ML estimates for possibly hypothetical materials.

Within ML-r²SCAN+rVV10 with HSE06 band edges, orthorhombic Sr2PdO3 (001)/hexagonal GaN (11-20) is found to have a VBM of Sr2PdO3 relative to GaN of -0.23 eV.

Within ML-r²SCANh, La3ZrN4F [Pnma] is found to have a static dielectric constant ε_0 of 31.0.

Within ML-r²SCAN, La6Ta3Cu3O25 [R-3] (for T = 300 K) is found to have an isotopically pure lattice thermal conductivity of 2.32 W/m-K.

WMoSe3S [Cmmm] was studied in ML-r²SCAN, where its electron band mass equals 0.55 mₑ.

Ba6SbP3 [I-42d] (carriers: electrons) was studied in ML-HSE06 with spin-orbit coupling where it matters, over all directions, where its electron band mass equals 0.56 mₑ.

Cs2Cu3IrF12 [P-1] was studied in ML-G0W0 with spin-orbit coupling, where its predicted band gap equals 2.90 eV.

amorphous Si55La32Sr13 oxide was studied in ML-r²SCAN+rVV10 (remark: a learned potential made the glass), where its ρ equals 4.17 g/cm^3.

Within ML-r²SCAN, Pt3AuZn8 [I4/mmm] is found to have a bare plasma frequency ω_pl of 7.14 eV.

Within ML-r²SCAN, the (22-1) surface plane of CaLaSi2 [C2/c] is found to have a work function φ of 3.15 eV.

Neutral V(O) in Sc7Zn8GaCu4O22 [Cmc2_1] (under oxygen-rich conditions) was studied in ML-r²SCAN, where its formation energy equals 4.29 eV.

V12Nb3C14 [P63/mcm] was studied in ML-r²SCAN, where its shear modulus G equals 209 GPa.

Na9Mg2SiSnAs7 [P2_1] was studied in ML-r²SCAN, where its static dielectric constant ε_0 equals 14.0.